Al17O21P3 (Cccm, #66) | ML-r²SCAN | static dielectric constant: 8.0
Mn4TeSe3 (R3m, #160), antisite Te on the Se sublattice, in the growth that favours it most | ML-r2SCAN+rVV10 with HSE06 band edges (remark: further charges may be stable) | formation energy with Fermi level in mid gap: -0.02 eV
Ti3SiN (Cmcm), (130) surface | ML-RPBE | adsorption energy of OH by RPBE: -2.01 eV
Ca2MgSr (P4/mmm, #123) | ML-r²SCAN | formation energy: -0.03 eV per atom
amorphous silicon phosphorus oxynitride (Si0.54P0.46O0.808N0.948) | ML-r²SCAN (remark: a learned potential made the glass) | static dielectric constant: 6.52
Ag3Mn3NpS8 (R-3m) | ML-r²SCAN | estimated band gap: 0.00 eV
Ta2Ir6B (Fm-3m), (111) surface | ML-r²SCAN | surface energy: 2.16 J/m²
Ba3Ca8VRh3O17 (Cm, #8) | ML-HSE | electronic permittivity: 4.47